# Machine-learning estimates

Within ML-r2SCAN+rVV10, P6/mmm ZrB₂(101̄1) covered by P3̄m1 Ni₂In₃(0001) (remark: this method failed a lab check) is found to have a work of separation of 2.4 J/m2.

Pm3̄n Nb₃Au(110) covered by P4₂/mnm GeO₂(110), coincidence cell 3 was studied in ML-r2SCAN+rVV10 (remark: this method failed a lab check), where its work of separation equals 3.3 J/m2.